At the ML-r2SCAN level, BaLaCo₂ intermetallic (Fm-3m) shows a plasma energy ħω_p of 2.68 eV.
According to ML-r2SCAN, Al3Ga7Ag3Pd7 (Cmcm) has a plasma energy ħω_p of 4.74 eV.
According to ML-r²SCAN+U, CuMnFe4O8 (F-43m) has a plasma energy ħω_p of 1.11 eV.
At the ML-r2SCAN level, PdPt5Bi (P4/mmm) shows a plasma energy ħω_p of 5.08 eV.